These calculated values have been blurred a little, so none is exact

At the approximate HSE06 level, the Te_Si-V_Si pair in silicon shows a binding energy of the pair in charge state +1 of 2.62 eV.
According to approximate HSE06, a complex of a barium atom occupying a hafnium site and barium on the hafnium site in monoclinic HfO2 (remark: a lower state of Ba_Hf–Ba_Hf(+1) may be missing; the host may rearrange around Ba_Hf(+1); a lower state of Ba_Hf(+1) may be missing; the host may rearrange around Ba_Hf(0)) has a binding energy (positive if they attract) (Ba_Hf(0) + Ba_Hf(+1) → Ba_Hf–Ba_Hf(+1)) of 2.02 eV.